## carbon in P63/mmc, dilute P impurity
ML-r²SCAN+rVV10 results
heat of solution from its element: 4.99 eV

## YLiTeS in R-3m
ML-r²SCAN+rVV10 results
bulk modulus: 40.8 GPa

## Zr3Hf on amorphous SiO2
ML-r²SCAN results
remark: a learned potential made the glass; this method failed a lab check
effective work function: 3.68 eV

## Ba4Hg16Te15S5 in P-1
ML-r²SCAN results
shear modulus: 11.8 GPa

## Ti2FeCo3Si5 in Pmn21
ML-r²SCAN results
predicted band gap: 0.00 eV

## ZrCoNiGa in F-43m
ML-r²SCAN results
energy of formation: -0.49 eV/atom

## Tl2ZrI4Cl2 in C2/m
ML-r²SCAN+rVV10 results
energy of formation: -1.22 eV/atom

## LuB2 on 3C-SiC(001)
ML-r²SCAN with HSE06 band edges results
remark: this method failed a lab check
electron barrier: 0.46 eV

## tantalum containing dissolved rhodium at 800 kelvin
ML-r²SCAN results
free energy of segregation to grain boundaries: -0.59 eV

## hexagonal Cr2AlC(0001) on an orthorhombic Pt2Si(100) substrate
ML-r²SCAN+rVV10 results
remark: this method failed a lab check
work of separation: 4.57 J/m²

## lanthanum niobate in P63
ML-r²SCAN results
energy of formation: -3.38 eV/atom

## PbHf7O16 in P1, Mg on Pb's site, in the growth that favours it most
ML-r²SCAN with HSE06 band edges results
remark: further charges may be stable
formation energy with Fermi level in mid gap: 1.28 eV